Neither calculated nor measured, every value below is a machine-learned model's estimate of what the named method would find. Some random noise has been added.

What does surrogate HSE06 give for the pair binding energy (neutral charge states, negative if unbound) of Ta at a site normally held by In immediately neighbouring Fe at an interstitial site in InGaAs2 (P-4m2)? 1.4 eV.
Based on surrogate HSE06, the neutral binding energy (referenced to the two isolated neutral defects, positive if pairing is favoured) for Bi occupying one N site immediately neighbouring one Cd atom in place of a host Ga atom in GaN is estimated at 1.48 eV.
For reference, the surrogate HSE06 pairing energy (isolated neutral defects minus neutral pair, positive if bound) for the nearest-neighbour configuration of one Mn atom in place of a host Ga atom and the Pt-on-In substitution in crystalline InGaZnO4, with Ga and Zn ordered in rows is 0.4 eV.
Note on Y substituting for Zr and the Mg-on-Zr substitution on neighbouring sites in monoclinic ZrO2: binding energy (separated minus paired, all defects neutral) with surrogate HSE06 is about 0.3 eV.
If you need the pair binding energy for an extra Na atom between lattice sites paired with P on the W sublattice at nearest-neighbour distance in bulk 2H-WS2 (remark: all defects neutral), surrogate HSE06 gives 1.8 eV.
The surrogate HSE06 defect-pair binding energy for B on the Ce sublattice as a nearest neighbour of a single Bi atom replacing O in CeO2 (Fm-3m) (remark: all defects neutral) is 3.9 eV.
Surrogate HSE06 predicts the neutral-pair binding energy for P on the O sublattice directly beside the Pd-on-Ti substitution in anatase TiO2 to be 2.7 eV.
For the nearest-neighbour configuration of H substituting for O and W at an interstitial site in anatase TiO2, we find the surrogate HSE06 neutral-pair binding energy (positive when the pair is more stable than its separate neutral parts) to be 1.4 eV.
Our surrogate HSE06 estimate of the neutral-state binding energy for monoclinic HfO2 containing Ni at an interstitial site and the W_Hf substitutional defect as nearest neighbours is 3.61 eV.
With the surrogate HSE06 functional, the binding energy (cost of moving the two defects far apart, all species neutral) for a vacancy on the O sublattice in the first coordination shell of the Cr_i defect in Ga2O3 works out to 1.75 eV.
According to surrogate HSE06, the neutral-state binding energy for Sc occupying one Zn site paired with the Al interstitial at nearest-neighbour distance in zinc-blende ZnS equals 0.9 eV.
The entry for vanadium at an interstitial site with Cl substituting for As as its nearest neighbour in GaAs (F-43m) records the surrogate HSE06 neutral-pair binding energy (positive when the pair is more stable than its separate neutral parts) as 0.9 eV.
For the first-neighbour pair formed by the Nb_i defect and interstitial Ta in α-Al2O3, we find the surrogate HSE06 neutral-pair binding energy (positive when the pair is more stable than its separate neutral parts) to be 1.4 eV.
With exchange and correlation described by surrogate HSE06, the neutral binding energy (referenced to the two isolated neutral defects, positive if pairing is favoured) for an extra Na atom on the monolayer and Zn substituting for W on neighbouring sites in monolayer WSe2 is about 2.1 eV.
The surrogate HSE06 prediction for the association energy (energy released on pairing, with all species neutral) of an interstitial N atom and one Ta atom in place of a host In atom in adjacent positions in the In2O3 lattice is 1.9 eV.
